Within ML-HSE06, monoclinic MnCaCl₆ in No. 15 is found to have an estimated band-gap energy of 2.0 eV.

the Si₁₋ₓGeₓ (x = 0.90625)/AlₓGa₁₋ₓAs (x = 0.0625) interface, coherently strained to (001)-oriented GaAs was studied in ML-HSE06 with spin–orbit coupling (remark: this method failed a lab check), where its ΔE_c (Al₀.₀₆₂₅Ga₀.₉₃₇₅As relative to Si₀.₀₉₃₇₅Ge₀.₉₀₆₂₅) equals 0.0 eV.

tetragonal PtNi₂Nb in No. 123 was studied in ML-r2SCAN, where its ħω_p equals 4.1 eV.

Within an ML model of a dielectric-dependent hybrid with spin–orbit coupling, the BaₓPb₁₋ₓSnO₃ (x = 0.5)/PbSnO₃ interface, coherently strained to (001)-oriented GdScO₃ (remark: this method failed a lab check) is found to have a ΔE_v (Ba₀.₅Pb₀.₅SnO₃ relative to PbSnO₃) of -0.4 eV.

Within ML-r2SCAN, orthorhombic Au₂Sn₇Ag₇Co₁₃Ti₈ in No. 64 is found to have a bulk modulus B of 129 GPa.

P2/c MgWO4(11-1) on Pm-3m ScF3(110), fit 3 was studied in ML-r2SCAN+rVV10 with HSE06 band edges, where its ΔE_v (MgWO₄ relative to ScF₃) equals 2.3 eV.

the PtSn/Si (100) contact, with segregated Te was studied in ML-r2SCAN, where its specific interface energy γ_i equals 0.6 J/m2.

monoclinic MoKCsBr₄F₂ in No. 11 was studied in ML-r2SCAN+U (remark: without LO-TO splitting), where its highest phonon wavenumber at q = 0 (without LO–TO splitting) equals 527 cm⁻¹.

Within ML-r2SCAN+rVV10, antimonene monolayer supported on Ag (110) is found to have a work of adhesion W_adh for rigid separation of 0.9 J/m2.

rhombohedral cesium hexabromouranate(V) in No. 166 was studied in ML-r2SCAN+rVV10, where its effective mass (holes) equals 4 mₑ.

MnNp3S8 in R-3m was studied in ML-r2SCAN+rVV10, where its estimated band-gap energy equals 0.0 eV.

crystalline Hf₃VC₄/amorphous ZrO₂, with 7 interfacial O atoms per nm² was studied in ML-r2SCAN (remark: a learned potential made the glass; this method failed a lab check), where its EWF equals 3.6 eV.

Within ML-HSE06, Sr2ThN3 in P-1 is found to have a high-frequency dielectric constant ε_∞ of 6.1.

cubic GeTe (100) deposited on CuInS₂ (110) was studied in ML-r2SCAN+rVV10 with HSE06 band edges, where its ΔE_v (GeTe relative to CuInS₂) equals 0.9 eV.

amorphous As64S36 was studied in ML-r2SCAN+rVV10 (remark: a learned potential made the glass), where its mass density ρ_m equals 3.7 g/cc.

Within ML-HSE06 on a learned potential's paths, migration of the Ba interstitial in tetragonal NpBa₄N₅ in No. 79 (ion charge: 2, path: the easiest) is found to have an activation barrier for hopping of 0.4 eV.

Within ML-r2SCAN, rhombohedral lithium zinc phosphate in No. 146 is found to have an effective mass (holes) of 8 mₑ.

The (001) surface plane of tetragonal PtPdSrGe₂ in No. 129 was studied in ML-r2SCAN+rVV10, where its surface energy equals 1.3 J/m2.

Within ML-HSE06, the (101) surface plane of monoclinic Cr₃Zn₂V₄MgO₁₈ in No. 11 (from the bulk band edges) is found to have an E_vac − E_VBM of 7.9 eV.

Within ML-r2SCAN, crystalline HfNbC₂/amorphous HfO₂ (remark: a learned potential made the glass) is found to have a work of adhesion W_ad for rigid separation of 1.9 J/m2.

Within ML-HSE06 with spin–orbit coupling, the InₓGa₁₋ₓP (x = 0.625)/AlAs₁₋ₓPₓ (x = 0.8125) interface, coherently strained to (001)-oriented Si₀.₆₂₅Ge₀.₃₇₅ (remark: this method failed a lab check) is found to have a ΔE_v (In₀.₆₂₅Ga₀.₃₇₅P relative to AlAs₀.₁₈₇₅P₀.₈₁₂₅) of 0.6 eV.

The (130) surface plane of orthorhombic HfY₂N₃ in No. 71 was studied in ML-r2SCAN, where its surface energy equals 1.3 J/m2.

The (111) surface of Sc2VTe4 in Cm was studied in ML-r2SCAN+rVV10, where its surface energy equals 0.6 J/m2.

C17H15BrO in P21 was studied in ML-r2SCAN+rVV10, where its conduction-band effective mass equals 6 mₑ.